README: all listed values are machine-learned estimates of what the stated method would give and should not be cited as calculations or measurements. Some random noise has been added.

For the interface between gold(001) and β-YF3-structured yttrium fluoride (111) containing an amount of P equivalent to 0.60 ML (remark: not checked against measurements), the ML-predicted r2SCAN relaxed work of separation (cost per unit area of detaching the film, with the impurity on the more favourable face) is 0.1 J/m^2.
For one B atom in an interstitial position bound to a vacant site bordered by two Ga in substitutional positions in diamond-cubic Ge (Fd-3m), we find the ML-predicted HSE06 trapping energy (energy released when the neutral cluster binds one more neutral interstitial) to be about 5.33 eV.
At the ML-predicted HSE06 level, the binding energy (positive if they attract) (between neutral defects) for the tungsten-tungsten pair (W_i–W_i) in α-Ge is about 1.7 eV.
With ML-predicted r2SCAN, the relaxed work of separation (cost per unit area of detaching the film, with the impurity on the more favourable face) for a layer of indium(101) on a substrate of C-terminated ζ-Fe2N-structured ditungsten carbide (110) with P impurities at 7.5e14 cm⁻² sandwiched between them (remark: not checked against measurements) is 1.3 J/m^2.
System: Nb on Sr's site next to Sn on Ti's site in tetragonal SrTiO3 (I4/mcm); functional: ML-predicted HSE06; E_bind (neutral defects, energy cost of separating the pair): 0.7 eV.
Next is the C_Si substitutional defect at the boundary between silicon(001) and a film of Zr6FeAl2 (remark: an idealized interface), where ML-predicted r2SCAN puts the energy of segregation (dopant at the optimal interface site minus dopant in the semiconductor) at -0.9 eV.
The ML-predicted HSE06 prediction for the vacancy-dopant cluster binding energy (amount by which the neutral cluster lies below all its isolated neutral parts) of a dopant-vacancy complex of composition Mg2ZnV in Ge is 3.8 eV.
The ML-predicted r2SCAN value of the best-site segregation energy (interface minus semiconductor interior) for the YPt2/silicon(001) heterointerface hosting one Cl atom in an interstitial position (remark: an idealized interface) is about -2.6 eV.
Evaluating the Eb for neutral defects (isolated defects minus complex) for the V_O-Cr_In complex in cubic diindium trioxide with ML-predicted HSE06 gives about -0.49 eV.
System: niobium (bcc) on silicon(110) with the Ti_i defect at the interface (remark: an idealized interface); functional: ML-predicted r2SCAN; interface segregation energy: -1.5 eV.
Next is S substituting for Si placed at the Ta5B6 (relaxed from COD 1511648)-on-silicon(110) interface (remark: an idealized interface), where ML-predicted r2SCAN puts the segregation energy (energy change on moving the dopant from inside the semiconductor to its most stable interface site) at -2.05 eV.
For the pair binding energy (neutral pair from neutral constituents, energy released on pairing) of interstitial Li next to interstitial Na in InGaZnO4 (P2/m, an ordered alloy), ML-predicted HSE06 yields 0.77 eV.
The ML-predicted HSE06 value of the pair binding strength (energy by which the neutral pair lies below its separate neutral constituents) for an extra vanadium atom on the monolayer and Pt substituting for Mo in adjacent positions in the 1L-MoSe2 lattice is about 3.20 eV.
ML-predicted HSE06 defect-defect binding energy for the Mo vacancy with substitutional Ti on the Te site as its nearest neighbour in 1L-MoTe2 (remark: all defects neutral): 3.2 eV.
